crystal, space group, system, functional, result
NbNi3, Pm-3m, -, ML-PBEsol with spin–orbit coupling, room-temperature resistivity 23 μΩ-cm
C11H16ClNO3, P-1, at 300 K, ML-DFT (r2SCAN), isotopically pure κ_ph 1.3 W/(m·K)